# A fitted model's guesses for real and hypothetical materials (not first-principles results)

We ran ML-DFT-r2SCAN on Th3SnO8 (P2/c, monoclinic) and found that its elastic tensor component C13 is 126 GPa.